Wherever a method is named below, the value is a machine-learned estimate of what it would give, not a calculation or measurement. Some random noise has been added.

Within the surrogate HSE06 approximation, the binding energy (cost of moving the two defects far apart, all species neutral) for the Cr_Ge substitutional defect with the Li_i defect as its nearest neighbour in SiGe, ordered as zinc blende (the real alloy is random) takes the value 1.9 eV.
For a single S interstitial with one Mn atom in an interstitial position as its nearest neighbour in SiGe, ordered as zinc blende (the real alloy is random), the binding energy (energy released when two neutral defects form a neutral pair) at the surrogate HSE06 level of theory is 1.3 eV.
In this work, the pair binding energy for the nearest-neighbour configuration of one Co atom in an interstitial position and Ga at a site normally held by Si in SiGe, ordered as zinc blende (the real alloy is random) (remark: all defects neutral) at the surrogate HSE06 level is 1.2 eV.
The surrogate HSE06 data give the binding energy (separated minus paired, all defects neutral) for La occupying one Si site paired with Se on the Ge sublattice at nearest-neighbour distance in SiGe (F-43m) as 2.7 eV.
According to surrogate HSE06, the complex binding energy (sum of the two neutral formation energies minus that of the neutral pair) for the nearest-neighbour pair of Ga on the Si sublattice and Sr occupying one Si site in silicon equals about 1.0 eV.
We report the surrogate HSE06 pair dissociation energy (energy needed to split the neutral pair into isolated neutral defects) for the nearest-neighbour pair of the Mn_i defect and the Cu-on-Si substitution in Si (Fd-3m) as 1.9 eV.
Q: What is the surrogate HSE06 pair binding strength (energy by which the neutral pair lies below its separate neutral constituents) for As substituting for Ge and an interstitial Cu atom side by side in Ge (Fd-3m)? A: about 0.4 eV.
The surrogate HSE06 number for the interstitial trapping energy of a complex of one vacancy and two Bi on adjoining lattice sites in germanium after capturing a single W interstitial (remark: all defects neutral) is 2.07 eV.
